Neural-network predictions for known or invented materials (not calculations).

| Formula | Space group | Functional | Result |
|---|---|---|---|
| cubic Ca6Ge2NF | No. 225 | ML-HSE | high-frequency dielectric constant 12.5 |
| SnAsS | C2 | ML-r²SCAN | electronic dielectric permittivity ε_el (r2SCAN meta-GGA) 10.0 |
| AgCd2AlTe4 | I-42m | ML-r2SCAN and r2SCAN+rVV10 | high-frequency dielectric constant 7.56 |
| monoclinic Sr2FeSiN4 | No. 14 | ML-r²SCAN | electronic dielectric permittivity ε_el (r2SCAN meta-GGA) 8.3 |
| tetragonal Sr2Zn3As2O2 | No. 139 | ML-r²SCAN | high-frequency dielectric constant 8.01 |
| rhombohedral Sc2Te2Se | No. 166 | ML-r²SCAN | electronic dielectric permittivity ε_el (r2SCAN meta-GGA) 10.1 |
| P2Te2S9 | Cc | ML-r²SCAN | electronic dielectric permittivity ε_el (r2SCAN meta-GGA) 7.59 |
| CrNb3O9 | C2/c | ML-r2SCAN+U and HSE06 | high-frequency dielectric constant 3.97 |
| ScBiO3 | C2/c | ML-HSE | high-frequency dielectric constant 4.84 |
| monoclinic BaLa8PbO14 | No. 9 | ML-HSE | high-frequency dielectric constant 4.15 |
| C7H5ClN2O | P21/c | ML-r²SCAN | electronic dielectric permittivity ε_el (r2SCAN meta-GGA) 3.11 |
| tetragonal Ca4Fe6WO16 | No. 82 | ML-HSE | high-frequency dielectric constant 3.95 |